Estimated by a model fitted to DFT

ML-r²SCAN+rVV10 run on MgB2 (10-11)/Mo (110) finished: work of separation = 4.24 J/m2
ML-r²SCAN+rVV10 run on Pnnm NiSb2(010) on P21/c ZnAs2(100) (remark: this method failed a lab check: work of separation) finished: work of separation = 0.66 J/m2
ML-r²SCAN+rVV10 run on Im-3m W(110) on P41212 MgAs4(101) (remark: this method failed a lab check: work of separation) finished: work of separation = 2.48 J/m2
ML-r²SCAN+rVV10 run on ScB12 (111)/BaMg2As2 (0001) (remark: this method failed a lab check: work of separation) finished: work of separation = 1.56 J/m2
ML-r²SCAN+rVV10 run on Mo3Si (111)/Th (111) finished: work of separation = 3.78 J/m2
ML-r²SCAN+rVV10 run on CrO2 (101)/MgTiO3 (0001) (remark: this method failed a lab check: work of separation) finished: work of separation = 1.16 J/m2
ML-r²SCAN+rVV10 run on P4/mmm PdHg(111) on P213 CoSi(100) finished: work of separation = 3.06 J/m2
ML-r²SCAN+rVV10 run on Be(0001) on CeO2(111) (fluorite structure) (remark: this method failed a lab check: a work of adhesion's change between two substrates) finished: work of separation = 1.79 J/m2
ML-r²SCAN+rVV10 run on Pm-3m PrCd(110) on P-6m2 MoC(11-20) finished: work of separation = 2.86 J/m2
ML-r²SCAN+rVV10 run on Cs2TeBr6 (100)/Cu2ZnSnSe4 (001) finished: work of separation = 0.38 J/m2
ML-r²SCAN+rVV10 run on P63/mmc NiSb(10-10) on Im-3m Na(111) finished: work of separation = 1.39 J/m2
ML-r²SCAN+rVV10 run on Rh2P (111)/Zr (0001) finished: work of separation = 3.84 J/m2
ML-r²SCAN+rVV10 run on LaSe (100)/Nb2C (201) finished: work of separation = 1.89 J/m2
ML-r²SCAN+rVV10 run on Fm-3m Pd(111) on R-3m PtTe(0001) finished: work of separation = 1.99 J/m2
ML-r²SCAN+rVV10 run on ZrSi2 (001)/PtSe2 (0001) finished: work of separation = 0.84 J/m2
ML-r²SCAN+rVV10 run on NiSi2 (111)/ThS2 (001) (remark: this method failed a lab check: work of separation) finished: work of separation = 1.05 J/m2